Estimated by a model fitted to DFT

| crystal | method | remark | work of separation W_sep [J/m2] |
|---|---|---|---|
| P4/mmm NbRu (110)/P4/nmm BaHCl (001) interface | estimated r²SCAN+rVV10 | this method failed a lab check: work of separation | 0.95 |
| C2/m Ga4GeO8 (20-1)/Pnma BaI2 (001) interface | estimated r²SCAN+rVV10 | - | 0.42 |
| Fd-3m LiZn(110) on Fd-3m Si(110) | estimated r²SCAN+rVV10 | this method failed a lab check: work of separation | 2.16 |
| Im-3m Cs (111)/I4/mcm Ta2Ni (110) interface | estimated r²SCAN+rVV10 | - | 0.88 |
| Fm-3m Ir2P (110)/Pnma SnS (100) interface | estimated r²SCAN+rVV10 | this method failed a lab check: work of separation | 1.35 |
| Pt3Sn (111)–ZnWO4 (010) interface | estimated r²SCAN+rVV10 | this method failed a lab check: a work of adhesion's change between two substrates | 0.74 |
| Pm-3m HoRh (111)/P6_3/mmc Ti3Al (0001) interface | estimated r²SCAN+rVV10 | - | 3.91 |
| Fd-3m SrPd2 (100)/I4/mmm HfH2 (101) interface | estimated r²SCAN+rVV10 | - | 2.3 |
| P6_3/mcm Zr5Si3 (10-10)/P-3m1 Co2AlSi2 (01-11) interface | estimated r²SCAN+rVV10 | - | 3.4 |
| P63mc BeO(0001)B on R-3m KLaTe2(0001) | estimated r²SCAN+rVV10 | - | 0.43 |
| P4mm BaTiO3 (110)/Pnma YScO3 (100) interface | estimated r²SCAN+rVV10 | - | 2.69 |
| Co(0001) on NbO(110) (niobium monoxide structure) | estimated r²SCAN+rVV10 | this method has passed no lab check, and failed one on pairs that react | 3.27 |
| Fd-3m YNi2 (111)/R32 Ni3Se2 (10-11) interface | estimated r²SCAN+rVV10 | - | 2.51 |
| Cmcm Y3Ge4 (001)/Fm-3m ScS (100) interface | estimated r²SCAN+rVV10 | - | 0.94 |
| Cmce CoGe2(201) on I4/mcm Cr5B3(001) | estimated r²SCAN+rVV10 | - | 4.49 |
| F-43m GaN (100)/F-43m BP (100) interface | estimated r²SCAN+rVV10 | - | 5.68 |